Every entry in this file is a machine-learned estimate of what the listed functional would return, not a calculated or measured result. Some random noise has been added.

For the interfacial work of separation for Ag(111) on baddeleyite-type HfO2(001) with 6.3 atoms of aluminum per square nanometre trapped beneath the film (remark: not checked against measurements), the surrogate r²SCAN value is about 1.2 J/m^2.
For reference, the surrogate HSE binding energy for neutral defects (> 0 is attractive) for a nearest-neighbor Ru$_{Ge}$–Br$_{Si}$ pair in zinc-blende Si$_{0.5}$Ge$_{0.5}$ (ordered alloy structure) is 1.75 eV.
With exchange and correlation described by surrogate r2SCAN+rVV10, the interfacial work of separation (both surfaces relaxed, impurity retained by the one that binds it more strongly) for Sc(0001) in contact with TiSi-ended Ti5Si3(0001) across an interface containing aluminum at 1.25 monolayer coverage (remark: this method has passed no lab check, and failed one on pairs that react) is 2.67 J/m^2.
Surrogate r²SCAN | a single phosphorus atom replacing Ge at the buried interface of Rh (fcc)-covered Ge(100) (remark: an idealized interface) | segregation energy per dopant atom | about -1.3 eV
The predicted binding energy E$_b$ (neutral pair from neutral constituents, positive if bound) for the $\mathrm{Co_{i}}$–$\mathrm{H_{C}}$ center in zinc-blende silicon carbide, using surrogate HSE, is 4.6 eV.
The short answer is that the surrogate r²SCAN relaxed work of separation for a layer of Ni(001) on a substrate of N-ended ε-TaN-type TaN(11-21) with 1/4 ML of oxygen sandwiched between them (remark: not checked against measurements) is 1.89 J/m^2.
